| Formula | Symmetry | Case | Functional | Remark | Result |
|---|---|---|---|---|---|
| BaMg2F8 | C2/m | - | ML-DFT (r2SCAN) | - | E_form -3.26 eV atom⁻¹ |
| ZnInAsS | R3m | (01-18) face | ML-DFT (r2SCAN) | - | surface energy σ 0.49 J/m^2 |
| MnGe(MgO3)2 | R-3 | (10-10) face, from the bulk band edges | ML-hybrid DFT (HSE06) | - | ionization potential 7.60 eV |
| Pt (001)–Y2Si2O7 (110) interface | - | - | ML-r2SCAN+rVV10 with HSE06 band edges | - | n-type Schottky barrier 3.18 eV |
| Na7Y2Ti7Zn2Co7O33 | Pmmn | (101) surface | ML-DFT (r2SCAN) | - | ionization potential 4.50 eV |
| V3Ge | P42/n | (310) surface | an ML model of the study of adsorption in HSE06 (starting from r2SCAN+rVV10's structures) | - | adsorption energy E_ads of H at the HSE06 level -1.23 eV |
| Ag3S | Cmcm | (112) face | an ML model of the study of adsorption in HSE06+D4 (starting from r2SCAN's structures) | - | energy of adsorption of fluorine from D4-corrected HSE06 0.62 eV |
| NaSnP | P21/c | one sodium and one tin atom with their lattice sites swapped, charge: 0 | ML-r2SCAN+rVV10 | - | antisite pair formation energy (nearby sites) 1.12 eV |
| Mg | R-3m | dilute P solute | ML-r2SCAN+rVV10 | - | heat of solution with respect to the pure elemental solute -0.70 eV |
| amorphous Si0.51P0.35Zr0.14OxNy (N/(N+O) = 0.54) | - | - | ML-r2SCAN+rVV10 | a learned potential made the glass | density 3.26 g/cm³ |
| LiHo2V2Si8O8 | P4mm | - | ML-r2SCAN+rVV10 | - | E_form -2.11 eV atom⁻¹ |
| amorphous WOxNy (N/(N+O) = 0.25) | - | - | ML-r2SCAN+rVV10 | a learned potential made the glass | modulus of elasticity 68 GPa |
| MgMnBr4 | P21/c | - | ML-r2SCAN+U | - | electron effective mass m* 2.24 m_e |
| CsGaTi2O6 | Immm | - | ML-r2SCAN and r2SCAN+rVV10 | - | electronic dielectric constant 3.65 |
| ZnAl2SnN4 | P-42m | - | ML-hybrid DFT (HSE06) | - | electronic dielectric constant 4.99 |
| CoAl (110)–Ta2O5 (100) interface | - | - | ML-r2SCAN+rVV10 with HSE06 band edges | - | n-type Schottky barrier 0.90 eV |